Estimated by a model fitted to DFT

cubic NbO(100) on a tetragonal Cu2CdSiTe4(001) substrate
functional: ML-r2SCAN+rVV10
remark: this method failed a lab check: work of separation
W_sep: 2.54 J/m^2